Neural-network predictions (not first-principles results)

* stack of two CrCoTe4 monolayers: ML-r2SCAN+rVV10 (remark: this method failed a lab check) W_sep 0.513 J/m²
* stack of two AlSiTe3 monolayers: ML-r2SCAN+rVV10 (remark: this method failed a lab check) W_sep 0.246 J/m²
* bilayer AlTe: ML-r2SCAN+rVV10 (remark: this method failed a lab check) W_sep 0.215 J/m²
* bilayer SbPd2S2: ML-r2SCAN+rVV10 (remark: this method failed a lab check) W_sep 0.548 J/m²
* stack of two SnTe monolayers: ML-r2SCAN+rVV10 (remark: this method failed a lab check) W_sep 0.387 J/m²
* stack of two Zr5P2S4 monolayers: ML-r2SCAN+rVV10 (remark: this method failed a lab check) W_sep 0.374 J/m²
* stack of two TaSe2I2 monolayers: ML-r2SCAN+rVV10 (remark: this method failed a lab check) W_sep 0.233 J/m²
* stack of two MnO monolayers: ML-r2SCAN+rVV10 (remark: this method failed a lab check) W_sep 0.434 J/m²
* stack of two PdS2 monolayers: ML-r2SCAN+rVV10 (remark: this method failed a lab check) W_sep 0.400 J/m²
* stack of two Cr3S4 monolayers: ML-r2SCAN+rVV10 (remark: this method failed a lab check) W_sep 0.366 J/m²
* stack of two VIn2Te3 monolayers: ML-r2SCAN+rVV10 (remark: this method failed a lab check) W_sep 0.325 J/m²
* stack of two Nb2CuSe4 monolayers: ML-r2SCAN+rVV10 (remark: this method failed a lab check) W_sep 0.402 J/m²
* stack of two CoTe2 monolayers: ML-r2SCAN+rVV10 (remark: this method failed a lab check) W_sep 0.786 J/m²
* bilayer PdI2O6: ML-r2SCAN+rVV10 (remark: this method failed a lab check) W_sep 0.803 J/m²
* stack of two LiPH2O2 monolayers: ML-r2SCAN+rVV10 (remark: this method failed a lab check) W_sep 0.153 J/m²
* stack of two NbTe2I2 monolayers: ML-r2SCAN+rVV10 (remark: this method failed a lab check) W_sep 0.238 J/m²